Machine-learning estimates, not calculations

ML-r2SCAN+rVV10 gives P4/mbm Mo3B2(201) on F-43m InP(110) (remark: this method failed a lab check: work of separation) a work of separation per unit area of 2.34 J/m2.
ML-r2SCAN+rVV10 gives MoB (001) deposited on Ti3AlC2 (0001) a work of separation per unit area of 5.19 J/m2.
ML-r2SCAN+rVV10 gives YGa2 (0001) deposited on Cs2ZrCl6 (111) (remark: this method failed a lab check: work of separation) a work of separation per unit area of 0.63 J/m2.
ML-r2SCAN+rVV10 predicts that ZrTe (10-10) deposited on ZrSi2 (001) has a work of separation per unit area of 0.74 J/m2.
ML-r2SCAN+rVV10 predicts that TiAlN2 (001) [rock salt (100)] deposited on CaZn2As2 (0001) (remark: this method failed a lab check: work of separation) has a work of separation per unit area of 1.19 J/m2.
ML-r2SCAN+rVV10 gives Ba2PdF6 (100) deposited on cubic PbTiO3 (100) a work of separation per unit area of 1.46 J/m2.
ML-r2SCAN+rVV10 predicts that ZrS2 (0001) deposited on AlF3 (0001) has a work of separation per unit area of 0.15 J/m2.
ML-r2SCAN+rVV10 gives TiTc (110) deposited on YN (100) (remark: this method failed a lab check: work of separation) a work of separation per unit area of 1.96 J/m2.